At the ML-r2SCAN with HSE06 band edges level, InAlAs₂ (110) contacted by Nb₄N₅ (remark: this method failed a lab check) shows an n-SBH of 0.61 eV. At the ML-r2SCAN with HSE06 band edges level, N-terminated diamond (001) contacted by TiNi₂Ga (remark: this method failed a lab check) shows an n-SBH of 3.51 eV.